| compound | space group | functional | optical reflectivity R at 650 nm [%] |
|---|---|---|---|
| SrVCuRh | P2₁2₁2₁, orthorhombic | ML-r²SCAN | 52 |
| SrMn₄P₂ | Cmmm, orthorhombic | ML-r²SCAN | 43 |